melt-quenched amorphous Ge18Sb3Te68Se11 (at.%) / an ML model of a learned potential / density 5.28 g/cm³
melt-quenched amorphous Y2O3–Al2O3 (69 mol% Y2O3, 31 mol% Al2O3) / an ML model of a learned potential / density 4.51 g/cm³
melt-quenched amorphous Ga9Al6Te63Se22 (at.%) / an ML model of a learned potential / density 5.25 g/cm³
melt-quenched amorphous SiO2–Al2O3–MgO–SrO (46.3 mol% SiO2, 22 mol% Al2O3, 25.6 mol% MgO, 6.1 mol% SrO) / an ML model of a learned potential / density 2.72 g/cm³
melt-quenched amorphous Ge28Se23S49 (at.%) / an ML model of a learned potential / density 2.83 g/cm³
melt-quenched amorphous Si0.53Al0.26La0.21O0.9N0.58 / an ML model of a learned potential / density 3.78 g/cm³
melt-quenched amorphous Pb15Te41Se44 (at.%) / an ML model of a learned potential / density 5.35 g/cm³
melt-quenched amorphous Ge14As9Te8S69 (at.%) / an ML model of a learned potential / density 2.78 g/cm³
melt-quenched amorphous Y0.54Al0.46O0.98N0.35 / an ML model of a learned potential / density 4.28 g/cm³
melt-quenched amorphous Sb12Te88 (at.%) / an ML model of a learned potential / density 6.03 g/cm³
melt-quenched amorphous Ge20As18Se62 (at.%) / an ML model of a learned potential / density 4.06 g/cm³
melt-quenched amorphous Si0.68Mg0.28Ti0.04O1.09N0.42 / an ML model of a learned potential / density 2.68 g/cm³
melt-quenched amorphous Si0.78Y0.15Ti0.07O1.31N0.41 / an ML model of a learned potential / density 2.97 g/cm³
melt-quenched amorphous Si0.48Al0.28La0.24O1.4N0.23 / an ML model of a learned potential / density 3.69 g/cm³
melt-quenched amorphous La2O3–SiO2–Sc2O3 (32.1 mol% La2O3, 47.3 mol% SiO2, 20.6 mol% Sc2O3) / an ML model of a learned potential / density 4.67 g/cm³
amorphous Sb45Ga4Si6S39Se6 / an ML model of a learned potential / density 4.36 g/cm³
melt-quenched amorphous Ga16Ge9Te75 (at.%) / an ML model of a learned potential / density 5.37 g/cm³
melt-quenched amorphous Si10As18Te28Se44 (at.%) / an ML model of a learned potential / density 4.38 g/cm³
melt-quenched amorphous Ga8Si23Sb5Se24S40 (at.%) / an ML model of a learned potential / density 2.74 g/cm³
melt-quenched amorphous As25Sb12Se63 (at.%) / an ML model of a learned potential / density 4.54 g/cm³
amorphous As35Te65 / an ML model of a learned potential / density 5.51 g/cm³
melt-quenched amorphous Si0.69La0.31O1.34N0.34 / an ML model of a learned potential / density 3.89 g/cm³
melt-quenched amorphous Sn22Sb10Te14S54 (at.%) / an ML model of a learned potential / density 4.24 g/cm³
melt-quenched amorphous Al2O3–SiO2–TiO2–MgO (36.1 mol% Al2O3, 39.5 mol% SiO2, 12.2 mol% TiO2, 12.2 mol% MgO) / an ML model of a learned potential / density 2.72 g/cm³